Estimated by a model fitted to DFT

estimated HSE06 predicts that a vacancy–niobium defect pair (V_N–Nb_Si) in beta-N4Si3 (remark: shallow levels aren't counted) has a transition level below conduction band (+2/+1) of 4.37 eV.